In place of calculations or measurements, all entries below give a machine-learned model's estimate of what the named method would yield. Some random noise has been added.

In this work, the work of separation after relaxation for K(110)/Ta-ended tungsten carbide-type TaN(0001) with C at 4.2 atoms per nm² between film and substrate (remark: this method has passed no lab check, and failed one on pairs that react) at the estimated r2SCAN+rVV10 level is 1.3 J/m2.
Going by estimated r2SCAN+rVV10, the relaxed interfacial work of separation for Pb(001)/MnP-type NiSi(011) with an amount of H equivalent to 0.88 ML between film and substrate (remark: this method has passed no lab check, and failed one on pairs that react) should be 0.7 J/m².
The interfacial work of separation for Rh(111) on orthorhombic perovskite-type SrHfO3(001) with B at a coverage of 0.20 ML between them (remark: this method failed a lab check: a work of adhesion's change between two substrates), according to estimated r2SCAN+rVV10, is about 2.04 J/m2.
In the estimated r2SCAN+rVV10 description of Al-ended Nb2AlC(0001) (211 MAX structure) covered first with 5.3 N atoms per square nanometre and then with Cu(111) (remark: this method has passed no lab check, and failed one on pairs that react), the relaxed adhesion energy (work per area to split the interface, minimized over which surface keeps the impurity) is about 2.4 J/m².
The predicted relaxed work of separation (impurity left on the energetically preferred surface) for Sb(0001) on Ta-ended ε-Fe2N-type Ta2N(0001) with Mn at 6.2 atoms per nm² trapped beneath the film (remark: this method has passed no lab check, and failed one on pairs that react), using estimated r2SCAN+rVV10, is 3.3 J/m².
For Cu(111) bonded to In2O3(0001) (corundum structure) with 0.15 ML of C in between (remark: this method failed a lab check: a work of adhesion's change between two substrates), the separation energy per unit area (after relaxation, impurity kept on the side that minimizes the energy) expected from estimated r2SCAN+rVV10 is 1.5 J/m2.
Estimated r2SCAN+rVV10 relaxed separation work for a layer of W(110) on a substrate of TiC(110) (rock salt structure) with N at a dose of 6.9e14 cm^-2 sandwiched between them (remark: this method has passed no lab check, and failed one on pairs that react): 3.92 J/m2.
